Within ML-r2SCAN+rVV10, ordered Ba$_{3}$Sc$_{2}$I$_{0.5}$Cl$_{1.5}$O$_{5}$ in C2 is found to have an electron effective mass of 1.2 mₑ.
BiPSe$_{3}$S in P1 was studied in ML-r2SCAN+rVV10, where its electron effective mass equals 0.6 mₑ.
Within ML-r2SCAN+U, HfAs$_{3}$O$_{9}$ in Cc is found to have an electron effective mass of 3 mₑ.
Ta$_{2}$Ni$_{4}$O$_{9}$ in Cc was studied in ML-r2SCAN+U, where its electron effective mass equals 8 mₑ.
ZrAs$_{2}$O$_{7}$ in P2$_{1}$/c was studied in ML-r²SCAN, where its electron effective mass equals 1.1 mₑ.
TbKGeSe$_{4}$ in P2$_{1}$ was studied in ML-r2SCAN+rVV10, where its electron effective mass equals 1.0 mₑ.
Within ML-r2SCAN+rVV10, Rb2WO2S2 in P-1 is found to have an electron effective mass of 2.5 mₑ.
Within ML-r2SCAN+U, TlPu$_{2}$Ba$_{4}$CsO$_{10}$ in Immm is found to have an electron effective mass of 11 mₑ.